K₂RuOAsI₅ in #62 by ML-r²SCAN+rVV10 → hole mass 2.67 m_e
a-SiAlOxNy (Si:Al = 82:18, O:N = 70:30) by ML-r²SCAN (remark: a learned potential made the glass) → formation energy -2.29 eV/atom
AgRhS2 in P21/m by ML-TASK → predicted band gap 1.19 eV
Si(100) with a CrPt₃ overlayer by ML-r²SCAN with HSE06 band edges (remark: this method failed a lab check) → electron barrier 0.66 eV
La₃Zr₂As₄P₄Ru₃ in #47 by ML-r²SCAN → phonon-limited resistivity at 300 K 68 μΩ cm
amorphous I2O5 on InGaSb2 by ML-r²SCAN with hybrid band edges (remark: a learned potential made the glass; this method failed a lab check) → electron barrier 1.66 eV
Zr₃TlC₂S₂ in #166 by ML-r²SCAN+U+rVV10 → shear modulus 57 GPa
Sc6Pt5In in Cmmm by ML-r²SCAN → formation energy -1.15 eV/atom
InBi on ZnO(000-1) by ML-r²SCAN → interface energy 0.75 J/m²
P4̄m2 InGaAs₂(112) [zincblende (110)]/Cmc2₁ BaZnF₄(010) heterojunction by ML-r²SCAN+rVV10 with HSE06 band edges → valence offset (film less substrate) 5.22 eV
Sr₂CuZrS₅ in #36, (Zr_Sr + Sr_Zr) defect complex, charge: 0 by ML-r²SCAN → energy to exchange two nearby atoms 1.39 eV
a-Ti₀.₇₈Cu₀.₂₂ by ML-r²SCAN (remark: a learned potential made the glass) → density 5.31 g/cm³
amorphous Hf76In24 oxynitride with 11% N by ML-r²SCAN+rVV10 (remark: a learned potential made the glass) → formation energy -3.10 eV/atom
Ta3Ga3Co9B20 in P-3m1 by ML-r²SCAN, quasi-harmonic to first order → mean linear thermal expansion at 300 K by r2SCAN 7.5 10⁻⁶/K
YZnF₅ in #201 by ML-HSE06 → electronic permittivity 2.06
MnS₂ (manganese disulfide) in #14 by ML-r²SCAN+rVV10 → mean electron effective mass 1.72 m_e